Estimates, from a fitted model

Columns: ML-estimated Debye temperature [K]; ML-estimated volume per atom [Å³]; ML-estimated bulk modulus [GPa]; ML-estimated thermal conductivity λ [W/mK]; ML-estimated formation enthalpy [eV per atom]
Ba<sub>14</sub>Ge<sub>19</sub>: 200, 31.2, 37, 1.4, -0.64
Co<sub>3</sub>RhGe: 355, 12.15, 200, 16, -0.19
CuZn<sub>2</sub>DySe<sub>4</sub>: 238, 22.6, 57, 1.3, -1.10
Ca<sub>3</sub>ZnTiO<sub>6</sub>: 526, 12.18, 130, 1.7, -3.09
MnH20S2N2O14: 354, 8.97, 23, 1.1, -1.04
Lu2Zr2O7: 500, 12.80, 170, 1.8, -3.80
CoAsH7Si3NO5: 345, 11.31, 28, 2.2, -1.30
Sr<sub>2</sub>Mn<sub>2</sub>CuP<sub>2</sub>O<sub>2</sub> (space group No. 139): 311, 16.17, 74, 2.6, -1.61